Estimated by a model fitted to DFT

When Ba(110)/Zr-terminated Zr$_2$SnC(0001) is calculated with ML-predicted r²SCAN+rVV10 (remark: this method has passed no lab check, and failed one on pairs that react), the work of separation is 1.59 J/m². We ran ML-predicted r²SCAN+rVV10 on C2/c ZrMo2O8(001) on P4/nmm TmOI(001) and found that its work of separation is 0.2 J/m².